Calculated results with some random noise added

Al2O3 [C2/m], iron hopping via vacancies, θ-phase, on Al's site, paired with a vacancy of Al, charge -3, unpaired electrons: 5 / approximate HSE06 / activation energy for migration (along [0 1 0]): 2.49 eV
HfO2 [Pca21], Ta on Hf's site next to Y on Hf's site / approximate HSE06 (remark: some electrons of Ta_Hf–Y_Hf(-3) may be the host's own) / transition level for -1/-3 relative to the VBM: 5.29 eV
4H-SiC, B on C's site / approximate HSE06 / CBM-referenced depth of ε(+1/0): 2.97 eV
wurtzite GaN, Ca atom occupying a Ga site next to an extra, interstitial H atom / approximate HSE06 / fixed-charge binding energy for Ca_Ga(0) + H_i(+1) → Ca_Ga–H_i(+1): 1.36 eV